Estimates for ideal, clean interfaces

Crystal	Theory	Remark	Work of separation [J m⁻²]
hexagonal Mg (0001) grown on rhombohedral MgPSe3 (0001)	surrogate r2SCAN+rVV10	this method failed a lab check: work of separation	0.28
rhombohedral Ti5Al2C3 (0001) grown on trigonal IrGe4 (0001)	surrogate r2SCAN+rVV10	-	4.14
Ti (0001) bonded to KCl (001) (rock salt type)	surrogate r2SCAN+rVV10	this method failed a lab check: a work of adhesion's change between two substrates	0.53
I41/amd Mo2N(001) on R-3m NaTlO2(10-14)	surrogate r2SCAN+rVV10	this method failed a lab check: work of separation	2.56